# Surrogate-model predictions for known or invented materials (not first-principles results)

We ran ML-r2SCAN with HSE06 band edges on N on the O site in SrC2O2N2 (R3c) (remark: further charges may be stable) and found that its acceptor ionization energy (0/-1) is 2.51 eV.